Surrogate-model predictions for real and hypothetical materials (not calculations).

Task: estimate the ML-r2SCAN+rVV10 result for ZrS2 monolayer in contact with Mo(110).
Answer: unrelaxed W_sep 2.5 J m-2

Task: estimate the ML-r2SCAN+rVV10 result for α-In2Se3 monolayer (tetrahedral In down) in contact with NbSe2.
Answer: unrelaxed W_sep 0.2 J m-2

Task: estimate the ML-r2SCAN+rVV10 result for PbI2 monolayer in contact with Zn(0001).
Answer: unrelaxed W_sep 0.3 J m-2

Q: What does ML-r2SCAN+rVV10 give for monolayer PbI2 on Pd(110)?
A: The unrelaxed W_sep is 1.5 J m-2.

Task: estimate the ML-r2SCAN+rVV10 result for WS2 monolayer in contact with In(001).
Answer: unrelaxed W_sep 0.4 J m-2

Task: estimate the ML-r2SCAN+rVV10 result for Bi2Te3 monolayer in contact with PtTe.
Answer: unrelaxed W_sep 0.3 J m-2

Q: What does ML-r2SCAN+rVV10 give for MoS2 monolayer in contact with Cu(100)?
A: The unrelaxed W_sep is 1.1 J m-2.

Q: What does ML-r2SCAN+rVV10 give for PdSe2 monolayer in contact with Mg(0001)?
A: The unrelaxed W_sep is 3.4 J m-2.